Estimated by a model fitted to DFT

Task: estimate the ML-estimated DFT-HSE06 result for interstitial Mn next to interstitial O in 4H-SiC (P63mc).
Answer: pairing energy (positive if bound) for Mn_i^{•} + O_i^{×} → (Mn_i-O_i)^{•} 1.69 eV